Properties predicted by machine learning (not simulated directly):

Calculations on the (-111) face of Ni$_{21}$B$_{12}$Rh$_{7}$ (space group P1) with ML-r2SCAN+rVV10 yield a surface energy of 2.66 J/m².
With ML-HSE06 + SOC, we obtain for Al0.0625Ga0.9375P/In0.5625Al0.4375P on InP(001) (remark: this method failed a lab check) a hole barrier from the first layer into the second of 0.47 eV.
With ML-r2SCAN+rVV10, we obtain for Sr(001) on LaScO3(010) (orthorhombic perovskite structure) (remark: this method failed a lab check) a work of separation of 1.81 J/m².
With ML-r2SCAN+D3, we obtain for S-Sb-As-Ga glass (18 at.% Sb, 16 at.% As and 9 at.% Ga, balance S) (remark: a learned potential made the glass) a predicted gap without tail states of 1.80 eV.
Calculations on β-Ga$_{2}$O$_{3}$(001) with a Ni overlayer with ML-r2SCAN with HSE06 band edges (remark: this method failed a lab check) yield an electron barrier of 1.06 eV.
With ML-r2SCAN+rVV10 with HSE06 band edges, we obtain for the Ru(0001)/AlF$_{3}$(01−12) (rhombohedral trifluoride type) interface an electron barrier of 2.34 eV.
Calculations on Li on Mg's site in Cu2MgSnSe4 (space group I-4) with ML-r2SCAN with HSE06 band edges (remark: further charges may be stable) yield a transition level above valence band (0/-1) of 0.04 eV.
With ML-HSEsol, we obtain for CsK$_{2}$LuTe$_{3}$ (space group C2/m) a predicted band gap of 2.94 eV.